ML estimates for possibly hypothetical materials (not simulated directly)

* Nb3Se4 on AlN(10-10): ML-r2SCAN interfacial energy γ 2.19 J/m^2
* Y₃Au₂/AlN(0001): ML-r2SCAN interfacial energy γ 1.23 J/m^2
* RhIr on H-terminated diamond(110): ML-r2SCAN interfacial energy γ 1.71 J/m^2
* HfSn/InGaAs₂(110): ML-r2SCAN interfacial energy γ 0.19 J/m^2
* NbCrN/AlGaN₂(10-10): ML-r2SCAN interfacial energy γ 0.37 J/m^2
* YCu2 on AlN(0001): ML-r2SCAN interfacial energy γ 1.34 J/m^2
* Ta₂Co/Ge(001): ML-r2SCAN interfacial energy γ 0.75 J/m^2
* PtSb/ZnO(000-1): ML-r2SCAN interfacial energy γ 1.18 J/m^2